Machine-learning estimates, not calculations

{"formula": "Ti4O5 (101) grown on Zr (0001)", "xc": "ML-estimated r2SCAN+rVV10", "work of separation per unit area [J/m2]": 3.29}
{"formula": "R-3m Bi(0001) on Pnnm OsP2(010)", "xc": "ML-estimated r2SCAN+rVV10", "remark": "this method failed a lab check: work of separation", "work of separation per unit area [J/m2]": 0.8}
{"formula": "ZrCoBi (110) grown on GeSe (100)", "xc": "ML-estimated r2SCAN+rVV10", "work of separation per unit area [J/m2]": 1.15}
{"formula": "cubic La (100) grown on Si (100)", "xc": "ML-estimated r2SCAN+rVV10", "remark": "this method failed a lab check: work of separation", "work of separation per unit area [J/m2]": 3.82}